In4Zr3Mg2Sb4O24 (space group I222, No. 23) by ML-DD-RSH-CAM with spin-orbit coupling => estimated band-gap energy 5.02 eV
P4Pt2Cl3O12F (space group P42/mmc, No. 131) by ML-r2SCAN+rVV10 => shear modulus G 16.7 GPa
Ge27Sb11S62 glass by an ML model of a learned potential => ρ 3.12 g/cm³
Ru (space group P63/mmc), dilute Cr solute by ML-r2SCAN meta-GGA => enthalpy of solution from the pure element 0.19 eV
MoB2(10-14)/Bi2Se3(0001) interface by ML-r2SCAN+rVV10 (remark: this method failed a lab check) => work of interfacial separation 0.87 J m-2
F-43m ZnSe(110) on R-3m NaLuS2(10-14) by ML-r2SCAN+rVV10 (remark: this method failed a lab check) => work of interfacial separation 0.55 J m-2
YNi3 on 3C-SiC(001) by ML-r2SCAN with HSE06 band edges (remark: this method failed a lab check) => E_c − E_F at the interface 0.53 eV
YNi5 on CdSe(10-10) by ML-r2SCAN with HSE06 band edges (remark: this method failed a lab check) => E_c − E_F at the interface -0.27 eV
Ti24Ge18Sb25Te33 glass by ML-r2SCAN with HSE06's shift (remark: a learned potential made the glass; this method failed a lab check) => estimated optical gap E_opt from Tauc extrapolation 1.02 eV
InP/Al0.6875Ga0.3125P heterojunction grown on Al0.625Ga0.375P(110) by ML-HSE06 with spin–orbit coupling (remark: this method failed a lab check) => conduction band offset E_c(Al0.6875Ga0.3125P) − E_c(InP) 0.38 eV
ZnO (space group Fm-3m, No. 225), interstitial O diffusion, path: the easiest by ML-HSE06 on a learned potential's paths => activation barrier for hopping 0.66 eV
CoAl2Se4 (space group P-3m1) by ML-r2SCAN+rVV10 => shear modulus G 21.6 GPa
Al0.68Si0.32O1.378N0.188 glass by ML-r2SCAN meta-GGA (remark: a learned potential made the glass) => static dielectric constant 7.50
TiBaTeO6(10-1) surface (space group Pm, No. 6) by ML-r2SCAN meta-GGA => ionization energy 6.49 eV
Al(110)/GaAs(100) interface, fit 2 by ML-r2SCAN+rVV10 (remark: this method failed a lab check) => work of interfacial separation 1.51 J m-2
NiV5Si2(110) surface (space group I-4m2, No. 119) by ML-r2SCAN meta-GGA => E_vac − E_F 4.21 eV
Os3Hf/amorphous Al2O3 stack by ML-r2SCAN meta-GGA (remark: a learned potential made the glass) => work of separation W_sep without relaxation 2.79 J m-2
Ca2SrO3 (space group P-3m1, No. 164), interstitial Cl (Cl_i) by an ML model of the study of a defect (r2SCAN, against HSE06's band edges) (remark: further charges may be stable) => defect formation enthalpy at mid-gap E_F under the growth conditions most favourable to the defect 5.10 eV
Ni4Ti3La2 (space group P1, No. 1) by ML-r2SCAN meta-GGA => orientation-averaged linear expansion coefficient α(300 K) 10.2 10⁻⁶/K
CdSiAs2 (space group I-42d, No. 122), Pd incorporated on the Cd sublattice (PdCd) by ML-HSE06 hybrid DFT (remark: further charges may be stable) => E(0/1−) - E_VBM 0.53 eV
Rb2NaMn3F12 (space group P-1) by ML-r2SCAN+U and HSE06 => static dielectric constant 6.7
c-BN(110) with an Au3Cu overlayer by ML-r2SCAN with HSE06 band edges (remark: this method failed a lab check) => E_c − E_F at the interface 2.47 eV
Sn4IrCeGe2 (space group R-3m, No. 166) by ML-r2SCAN meta-GGA (remark: without LO-TO splitting) => top zone-centre optical mode 206 cm⁻¹
Mn2Ga2S5 bilayer by ML-r2SCAN+rVV10 (remark: this method failed a lab check) => interlayer separation energy 0.273 J m-2